* Ag(001)/CaTiO$_3$(100) interface: ML-r2SCAN+rVV10 with HSE06 band edges electron Schottky barrier 0.23 eV
* Pt(111)/MgO(110) interface: ML-r2SCAN+rVV10 with HSE06 band edges electron Schottky barrier 3.63 eV
* Cu3Au(111) on Al-ended LiAlO2(101) (γ-LiAlO2 structure): ML-r2SCAN+rVV10 with HSE06 band edges electron Schottky barrier 3.36 eV
* Rh(001) on Y2SiO5(−111) (X2 oxyorthosilicate structure): ML-r2SCAN+rVV10 with HSE06 band edges electron Schottky barrier 3.35 eV
* Rh(111)/Li$_3$PO$_4$(010) interface: ML-r2SCAN+rVV10 with HSE06 band edges electron Schottky barrier 4.51 eV
* Mo(110)/YVO$_4$(100) interface: ML-r2SCAN+rVV10 with HSE06 band edges electron Schottky barrier 0.36 eV
* Y(0001)/MgF$_2$(100) interface: ML-r2SCAN+rVV10 with HSE06 band edges electron Schottky barrier 1.81 eV
* Sr(111) on GaPO4(01−12) (berlinite structure): ML-r2SCAN+rVV10 with HSE06 band edges electron Schottky barrier 1.67 eV